Estimated by a model fitted to DFT

ML-estimated r²SCAN+rVV10 run on cubic iridium(100)/cubic Co₂MnSi(110) interface finished: work of separation = 5.4 J/m²
ML-estimated r²SCAN+rVV10 run on cubic ZrRu(110)/cubic barium oxide (100) interface (remark: this method failed a lab check: work of separation) finished: work of separation = 1.3 J/m²